Estimates, from a fitted model

# ML-estimated bulk modulus K [GPa]; ML-estimated mean atomic volume [Å³/atom]; ML-estimated formation enthalpy [eV/atom]; ML-estimated thermal conductivity [W/(m K)]; ML-estimated highest optical phonon frequency [cm⁻¹]
Zr0.8Ni2Sn2.2 | 129 17.36 -0.48 16.7 270
Co4CeSb12 | 92 22.4 -0.29 2.86 257
Pb7RhPd6Zr3Mg3 | 98 20.5 -0.51 3.52 263
ScW3Ni2 | 229 15.05 -0.13 18.4 334
Fe2YbSi10 | 135 14.45 -0.30 5.2 467
TaHoFe | 112 18.97 -0.10 4.99 248
AlLiSeO5 | 81 11.01 -2.03 3.90 1004
Al0.01Fe0.99 | 161 11.79 0.00 74 309
RhBr3 | 23.5 25.5 -0.59 1.96 247
TaCuGe2 | 155 15.27 -0.24 19.7 260
W3N1.88O0.12 | 382 11.45 -0.29 20.5 645
Mn0.82Fe0.18O | 144 11.00 -1.91 4.40 442
V0.1Cr0.9Te1.6 | 41.6 24.4 -0.39 1.68 249
ordered Sn0.5Si0.5O2 | 133 11.61 -2.50 19.6 1037
LaPd0.97Ga0.03 | 66 25.0 -0.81 15.9 129
BaSi2NiO6 | 82 13.02 -2.86 2.77 1093
V3AgAs4O17 | 68 12.77 -1.74 2.59 1041
Mo2V4CaK2O16 | 35.6 15.11 -2.45 2.02 1011
InSb2Te4 | 35.1 31.6 -0.22 0.61 158
Na2S0.1Se0.9 (Fm-3m) | 26.9 25.8 -1.22 3.60 200
AgBeF3 | 57 11.80 -2.56 1.57 807
NaOs4P12 | 174 15.45 -0.50 7.4 518
Mn2.13Sb4.87Mo3 | 94 19.93 -0.16 11.6 254
NbRuSe4 | 55 20.3 -0.73 4.84 321